Estimates, from a fitted model

For the model, CeCo4As (#191) gets an ML-estimated Poisson's ratio of 0.33.